Estimates, from a fitted model

ML-estimated Vickers hardness [GPa]:
HgPt2S3 = 2.39
Y2.7La0.3Ga5O12 (Ia-3d) = 14.4
Ar0.97Mo0.03 = 0.360
FeCoReAu = 4.17
Co0.3Ca0.7P3 (Im-3) = 6.5
LaMnAlO5 = 10.2
holmium hexaboride = 23.0
TiW2 = 8.8
Mn3AlN2 = 7.9
In2MoO6 = 6.7
Zr2SnGe = 5.0
Co3Cr3C = 10.0
Be2P2Se = 8.1
Sb2Te2Pb2S3 (P-3m1) = 0.428
Zr7Co10 = 9.4
SbAuO (C2/c) = 3.65
Ti2Ga6Co21 = 5.5
LiBrO3 = 2.56
K4Zn4Si19 = 5.9
Ti0.7Zr0.3B2 = 25.4
CrBi3 = 1.05
GdCu2Rh2 = 3.75
Na5AlSi2 = 1.94
SrVCuO3 (Pnma) = 7.1